Approximate values from a learned model (not first-principles results)

Q: What does ML-r2SCAN+rVV10 give for a film of LaRh(010) on TbAs(100), fit 2 (remark: this method failed a lab check)?
A: The work per unit area to separate the interface into two free surfaces is 1.26 J/m2.

Q: What does ML-r2SCAN+rVV10 give for a film of ZrGe$_2$(001) on AlSb(110) (remark: this method failed a lab check)?
A: The work per unit area to separate the interface into two free surfaces is 1.02 J/m2.

Task: estimate the ML-r2SCAN+rVV10 result for a film of Na(100) on Ba$_5$Sb$_4$(100) (remark: this method failed a lab check).
Answer: work per unit area to separate the interface into two free surfaces 0.70 J/m2

Q: What does ML-r2SCAN+rVV10 give for I41/amd Sn(100) on P63/mmc BN(0001) (remark: this method failed a lab check)?
A: The work per unit area to separate the interface into two free surfaces is 0.35 J/m2.

Task: estimate the ML-r2SCAN+rVV10 result for a film of In(001) on ZrCl$_2$(0001) (remark: this method failed a lab check).
Answer: work per unit area to separate the interface into two free surfaces 0.28 J/m2

Q: What does ML-r2SCAN+rVV10 give for a film of Ag(111) on BeO$_2$H$_2$(101) (remark: this method failed a lab check)?
A: The work per unit area to separate the interface into two free surfaces is 0.39 J/m2.

Q: What does ML-r2SCAN+rVV10 give for a film of TiAlN$_2$(001) [rock salt (100)] on Rb$_2$S$_3$(010), fit 4 (remark: this method failed a lab check)?
A: The work per unit area to separate the interface into two free surfaces is 1.29 J/m2.

Task: estimate the ML-r2SCAN+rVV10 result for a film of MgO$_2$H$_2$(0001) on Ba$_5$Nb$_4$O$_{15}$(0001) (remark: this method failed a lab check).
Answer: work per unit area to separate the interface into two free surfaces 0.71 J/m2

Task: estimate the ML-r2SCAN+rVV10 result for Fm-3m RbBr(110) on Pnma GaO2H(100) (remark: this method failed a lab check).
Answer: work per unit area to separate the interface into two free surfaces 0.34 J/m2

Q: What does ML-r2SCAN+rVV10 give for Pm-3m AuZn(110) on Fm-3m TiC(100) (remark: this method failed a lab check)?
A: The work per unit area to separate the interface into two free surfaces is 1.99 J/m2.

Q: What does ML-r2SCAN+rVV10 give for P4/nmm PbBrF(001) on Fd-3m Ge(111) (remark: this method failed a lab check)?
A: The work per unit area to separate the interface into two free surfaces is 0.48 J/m2.

Q: What does ML-r2SCAN+rVV10 give for a film of GaP(100) on InP(110) (remark: this method failed a lab check)?
A: The work per unit area to separate the interface into two free surfaces is 1.57 J/m2.